Calculated results with some random noise added

{"compound": "4H-SiC", "system": "Sc_{Si}-Ga_{Si} complex", "method": "approximate HSE", "binding energy Eb (positive = bound) for Ga_{Si}⁻ + Sc_{Si}⁻ ⇌ (Ga_{Si}–Sc_{Si})²⁻ [eV]": -0.84}